Estimated by a model fitted to DFT

Task: estimate the estimated r2SCAN+rVV10 result for an Im3̄m Li(100)/Pnma Sr₃GeO(100) stack (remark: this method failed a lab check: work of separation).
Answer: work of separation 0.9 J/m^2

Q: What does estimated r2SCAN+rVV10 give for an I4₁/amd Mo₂N(001)/R3̄m KBiS₂(101̄4) stack (remark: this method failed a lab check: work of separation)?
A: The work of separation is 1.7 J/m^2.

Task: estimate the estimated r2SCAN+rVV10 result for an Im3̄m Na(111)/Pnnm RuP₂(001) stack (remark: this method failed a lab check: work of separation).
Answer: work of separation 1.6 J/m^2

Q: What does estimated r2SCAN+rVV10 give for a Fm3̄m NdTe(100)/Fm3̄m TbTe(100) stack?
A: The work of separation is 1.1 J/m^2.

Q: What does estimated r2SCAN+rVV10 give for Ir(111)/rock salt-type NaCl(110) (remark: this method failed a lab check: a work of adhesion's change between two substrates)?
A: The work of separation is 0.6 J/m^2.

Task: estimate the estimated r2SCAN+rVV10 result for a P6/mmm YSi₂(112̄0)/R3̄m Ge₄As₂Te₇(0001) stack (remark: this method failed a lab check: work of separation).
Answer: work of separation 0.6 J/m^2

Q: What does estimated r2SCAN+rVV10 give for a Pm3̄m PrCd(111)/Pm3̄m MgAg(100) stack?
A: The work of separation is 1.9 J/m^2.

Task: estimate the estimated r2SCAN+rVV10 result for a Fm3̄m LaS(100)/I4/m Ti₅Te₄(110) stack.
Answer: work of separation 0.8 J/m^2

Q: What does estimated r2SCAN+rVV10 give for a Pm3̄m NdCd(110)/Ama2 Sr₂GeSe₄(010) stack (remark: this method failed a lab check: work of separation)?
A: The work of separation is 1.3 J/m^2.

Task: estimate the estimated r2SCAN+rVV10 result for a P6₃/mmc Pt₂B(0001)/Fm3̄m MgS(100) stack (remark: this method failed a lab check: work of separation).
Answer: work of separation 1.4 J/m^2

Task: estimate the estimated r2SCAN+rVV10 result for a Pm3̄m ThTe(111)/P3̄m1 BaMg₂Sb₂(0001) stack (remark: this method failed a lab check: work of separation).
Answer: work of separation 1.2 J/m^2

Task: estimate the estimated r2SCAN+rVV10 result for P-3m1 Pr2O2S(0001) on I4/mmm Bi2O2Te(101).
Answer: work of separation 0.6 J/m^2